Surrogate-model predictions

A nearest-neighbor pair of a F interstitial and La replacing a Ga atom in wurtzite GaN (P63mc) was studied in ML-estimated HSE06 (remark: shallow levels aren't counted), where its E_C − ε(0/-1) equals 2.4 eV.
Within ML-predicted HSE06, a nearest-neighbor pair of an extra, interstitial F atom and Mn on the Al site in alpha-Al2O3 (R-3c) is found to have a binding energy (positive if they attract) (between neutral defects) of 1.56 eV.
The nearest-neighbour configuration of a single Cu interstitial and the Cu interstitial in alpha-quartz SiO2 (P3221) was studied in ML-estimated HSE06, where its binding energy (positive if they attract) (Cu_i(-1) + Cu_i(+1) → Cu_i–Cu_i(0)) equals 2.58 eV.
Within surrogate HSE06, In at a site normally held by Zr and a single C atom replacing O on neighbouring sites in monoclinic ZrO2 (remark: shallow levels aren't counted) is found to have a ε(+3/+2) − E_V of 2.98 eV.
The nearest-neighbour configuration of the V_Si defect and the Co_i defect in 4H-SiC was studied in ML-estimated HSE06, where its binding energy (positive if they attract) (between neutral defects) equals 4.65 eV.
Within surrogate HSE06, a complex of the O vacancy and an extra, interstitial K atom in monoclinic HfO2 (remark: shallow levels aren't counted) is found to have a thermodynamic +3/+2 level above the valence band of 3.48 eV.
Within surrogate HSE06, Y substituting Ga and migrating via a Ga vacancy in the +3 charge state in zinc-blende GaSb is found to have an activation energy for migration of 1.92 eV.
Within ML-HSE06, Cu on Sn's site next to Ta on Sn's site in cassiterite (SnO2) is found to have a defect-pair binding energy for Cu_Sn(-1) + Ta_Sn(+1) → Cu_Sn–Ta_Sn(0) of 0.97 eV.
N at an interstitial site next to Mn occupying one Al site in wurtzite AlN (P63mc) was studied in estimated HSE06, where its binding energy (positive if they attract) (Mn_Al(-1) + N_i(-1) → Mn_Al–N_i(-2)) equals 0.09 eV.
Sb in place of one Ga atom paired with a missing O atom in beta-Ga2O3 (C2/m) was studied in ML-HSE06 (remark: shallow levels aren't counted), where its transition level above valence band (+4/+2) equals 1.5 eV.
Within estimated HSE06, a complex of Ga substituting for Zn and Cu at an interstitial site at nearest-neighbour separation in zincite (ZnO) (remark: shallow levels aren't counted) is found to have a +3/+2 ionization level above the VBM of 0.35 eV.
The V_O defect in the first coordination shell of Mn at an interstitial site in bixbyite In2O3 was studied in estimated HSE06, where its binding energy (positive if they attract) (between neutral defects) equals 0.89 eV.